Estimates for ideal, clean interfaces

[surrogate r2SCAN+rVV10] I-4 Zr3Te(110) on P-3m1 MgAl2C2(0001) (remark: this method failed a lab check: work of separation): W_sep = 3.18 J/m2